Task: estimate the ML-r2SCAN+rVV10 result for amorphous Ge0.43As0.42Ag0.15 (remark: a learned potential made the glass).
Answer: formation energy 0.13 eV per atom

Task: estimate the ML-r2SCAN+rVV10 result for the Sn(100)/β-gallia-structured Ga2O3(010) interface (remark: this method failed a lab check).
Answer: interfacial work of separation 1.17 J m-2

Task: estimate the ML-HSE result for a H interstitial defect in In2HgZn2Se5 (#8) (remark: further charges may be stable).
Answer: donor level (+1/0) above E_v 0.89 eV

Task: estimate the ML-r2SCAN+rVV10 result for amorphous Sb0.33Ge0.31Te0.22Se0.14 (remark: a learned potential made the glass).
Answer: dens. 5.58 g/cm³

Task: estimate the ML-HSE06 + SOC result for the junction between InAs and GaAs grown on InP(110) (remark: this method failed a lab check).
Answer: ΔE_c (second layer relative to the first layer) 0.12 eV

Q: What does ML-r²SCAN give for amorphous Zr0.71Nb0.29O2.15 (remark: a learned potential made the glass)?
A: The static dielectric constant ε_0 is 24.0.

Q: What does ML-HSE06 + SOC give for the junction between AlAs1−xPx (x = 0.625) and Zn0.1875Cd0.6875Mg0.125S0.8125Se0.1875 grown on InP(001) (remark: this method failed a lab check)?
A: The ΔE_v (first layer relative to the second layer) is 0.89 eV.

Q: What does ML-DD-RSH-CAM give for an O interstitial in La14O36Se5 (#5) (remark: further charges may be stable)?
A: The donor level (+1/0) above E_v is 2.03 eV.